{"compound": "Cm AlGa3N4(010) [wurtzite (11-20)] on C2/c Ta2O5(100)", "method": "ML-r2SCAN+rVV10", "interface dipole potential step ΔV [eV]": -1.11}
{"compound": "rhombohedral calcium hexafluoroplatinate (11-20) grown on tetragonal zinc gallium selenide (100)", "method": "ML-r2SCAN+rVV10", "interface dipole potential step ΔV [eV]": 0.00}
{"compound": "orthorhombic perovskite barium titanate (100) grown on tetragonal tin dioxide (110)", "method": "ML-r2SCAN+rVV10", "interface dipole potential step ΔV [eV]": -1.02}
{"compound": "P63/mmc NiSb(10-11) on R3m RbIO3(11-20)", "method": "ML-r2SCAN+rVV10", "interface dipole potential step ΔV [eV]": 0.73}
{"compound": "cubic titanium cobalt antimonide (100) grown on trigonal BaMg2P2 (10-11)", "method": "ML-r2SCAN+rVV10", "interface dipole potential step ΔV [eV]": 1.27}
{"compound": "3C-Ag (110) grown on orthorhombic germanium selenide (100)", "method": "ML-r2SCAN+rVV10", "interface dipole potential step ΔV [eV]": 0.08}
{"compound": "Pm-3m SrTiO3(110) on F-43m InP(100), fit 2", "method": "ML-r2SCAN+rVV10", "interface dipole potential step ΔV [eV]": -0.67}
{"compound": "tetragonal digallium pentatelluride (100) grown on B1 magnesium oxide (100)", "method": "ML-r2SCAN+rVV10", "interface dipole potential step ΔV [eV]": 0.13}
{"compound": "monoclinic Bi2Se3O10 (100) grown on β-BaCu4S3 (021)", "method": "ML-r2SCAN+rVV10", "interface dipole potential step ΔV [eV]": 0.79}
{"compound": "hexagonal YGa2 (11-20) grown on orthorhombic indium monosulfide (100)", "method": "ML-r2SCAN+rVV10", "interface dipole potential step ΔV [eV]": -1.30}
{"compound": "orthorhombic indium(I) iodide (001) grown on tetragonal manganese(II) fluoride (110)", "method": "ML-r2SCAN+rVV10", "interface dipole potential step ΔV [eV]": -0.71}
{"compound": "face-centered cubic aluminum (100) grown on t-ZrO2 (101)", "method": "ML-r2SCAN+rVV10", "interface dipole potential step ΔV [eV]": 0.62}
{"compound": "face-centered cubic aluminum (100) grown on monoclinic barium bismuthate (111)", "method": "ML-r2SCAN+rVV10", "interface dipole potential step ΔV [eV]": 0.11}
{"compound": "cubic magnesium germanide (110) grown on rhombohedral KLaO2 (10-14), fit 2", "method": "ML-r2SCAN+rVV10", "interface dipole potential step ΔV [eV]": 2.56}
{"compound": "R-3c Al2O3(0001) on Fd-3m MgSc2S4(100)", "method": "ML-r2SCAN+rVV10", "interface dipole potential step ΔV [eV]": -0.92}
{"compound": "rhombohedral Bi2Te2S (0001) grown on rhombohedral RbErO2 (0001)", "method": "ML-r2SCAN+rVV10", "interface dipole potential step ΔV [eV]": 2.52}
{"compound": "tetragonal barium titanate (100) grown on monoclinic strontium pyroborate (001)", "method": "ML-r2SCAN+rVV10", "interface dipole potential step ΔV [eV]": 1.86}
{"compound": "P63/mmc Hf(10-11) on Cc BiScO3(010)", "method": "ML-r2SCAN+rVV10", "interface dipole potential step ΔV [eV]": 0.03}
{"compound": "cubic SrTl (110) grown on orthorhombic Y3TaO7 (110)", "method": "ML-r2SCAN+rVV10", "interface dipole potential step ΔV [eV]": 0.24}
{"compound": "cubic perovskite potassium tantalate (110) grown on orthorhombic germanium selenide (100)", "method": "ML-r2SCAN+rVV10", "interface dipole potential step ΔV [eV]": -0.60}
{"compound": "Fm-3m Au(111) on Fdd2 Ag2O3(010)", "method": "ML-r2SCAN+rVV10", "interface dipole potential step ΔV [eV]": -1.21}
{"compound": "orthorhombic Ba2ZnAs2 (110) grown on chalcopyrite CuBS2 (101)", "method": "ML-r2SCAN+rVV10", "interface dipole potential step ΔV [eV]": -1.86}
{"compound": "orthorhombic strontium bismuth tantalate (100) grown on tetragonal barium orthoplumbate (001)", "method": "ML-r2SCAN+rVV10", "interface dipole potential step ΔV [eV]": 3.39}
{"compound": "Pm-3m Sr3SnO(100) on Fm-3m SrF2(111)", "method": "ML-r2SCAN+rVV10", "interface dipole potential step ΔV [eV]": 0.96}
{"compound": "cubic TiPtGe (110) grown on tetragonal lithium cyanamide (101)", "method": "ML-r2SCAN+rVV10", "interface dipole potential step ΔV [eV]": 1.94}
{"compound": "cubic lithium bromide (110) grown on wurtzite-kesterite Ag2ZnSiS4 (010)", "method": "ML-r2SCAN+rVV10", "interface dipole potential step ΔV [eV]": -0.67}
{"compound": "tetragonal pentamolybdenum trisilicide (110) grown on β-BaCu4S3 (010)", "method": "ML-r2SCAN+rVV10", "interface dipole potential step ΔV [eV]": 2.14}
{"compound": "orthorhombic palladium tetrafluoride (110) grown on cubic perovskite rubidium germanium iodide (100)", "method": "ML-r2SCAN+rVV10", "interface dipole potential step ΔV [eV]": 3.74}
{"compound": "cubic LuRh2 (100) grown on rhombohedral sodium azide (01-12)", "method": "ML-r2SCAN+rVV10", "interface dipole potential step ΔV [eV]": 1.27}
{"compound": "rhombohedral indium monoselenide (0001) grown on cubic barium sulfide (100)", "method": "ML-r2SCAN+rVV10", "interface dipole potential step ΔV [eV]": 0.41}
{"compound": "hexagonal tantalum disulfide (0001) grown on orthorhombic magnesium germanium nitride (010), fit 3", "method": "ML-r2SCAN+rVV10", "interface dipole potential step ΔV [eV]": 1.07}
{"compound": "Pnnm InS(101) on Fddd InOF(100)", "method": "ML-r2SCAN+rVV10", "interface dipole potential step ΔV [eV]": -0.46}